Machine-learning estimates for possibly hypothetical materials (not simulated directly).

trigonal Cs<sub>3</sub>BaSr<sub>2</sub>Br<sub>9</sub> (cesium barium strontium bromide) (P3m1, trigonal)
functional: ML-r2SCAN with spin–orbit coupling
band gap E<sub>g</sub> including spin-orbit coupling (r2SCAN): 4.93 eV

AsBr₅Sr₄ (C2/m, monoclinic)
functional: ML-r2SCAN with spin–orbit coupling
band gap E<sub>g</sub> including spin-orbit coupling (r2SCAN): 2.14 eV

tetragonal ordered Sr<sub>0.25</sub>Ca<sub>0.75</sub>Mo<sub>2</sub>O<sub>7</sub> (P4/nmm, tetragonal)
functional: ML-r2SCAN with spin–orbit coupling
band gap E<sub>g</sub> including spin-orbit coupling (r2SCAN): 3.58 eV

monoclinic Li<sub>2</sub>Co<sub>2</sub>GeO<sub>6</sub> (C2/m, monoclinic)
functional: ML-r2SCAN with spin–orbit coupling
band gap E<sub>g</sub> including spin-orbit coupling (r2SCAN): 2.55 eV